The following values are all machine-learning estimates of the named functional's results, rather than calculations or measurements. Some random noise has been added.

What does estimated r²SCAN give for the interface segregation energy (referenced to the dopant inside the semiconductor, negative if the best interface site attracts it) of one Au atom in an interstitial position in the interfacial region of Ru (hcp)/Si(110) (remark: an idealized interface)? about -2.1 eV.
What does estimated r²SCAN give for the relaxed separation work (lower of the values for leaving the impurity on the film or on the substrate) of Ru(0001) bonded to tugarinovite-structured MoO2(010) with a sheet density of 7.4e14 Cl atoms per cm² in between (remark: not checked against measurements)? about 0.16 J m⁻².
The interfacial work of separation that estimated r²SCAN assigns to an overlayer of Pt(001) on lithium niobate-structured LiNbO3(11-20) with Zr at 7.3 atoms per nm² at the buried interface (remark: not checked against measurements) is about 1.9 J m⁻².
For reference, the estimated r²SCAN solute segregation energy (energy with the dopant at its preferred interface site less that with it in the semiconductor) for one Ag atom in an interstitial position located at the Si(001)/Ga0.7La0.3O1.5 boundary (remark: an idealized interface; a learned potential made the glass) is -1.4 eV.
Using estimated HSE, we find that the binding energy E_b (neutral pair from neutral constituents, energy cost of separating the pair) for a Se–vacancy defect pair (Se_O–Vac_Al) in alpha-Al2O3 (R-3c) is about 4.70 eV.
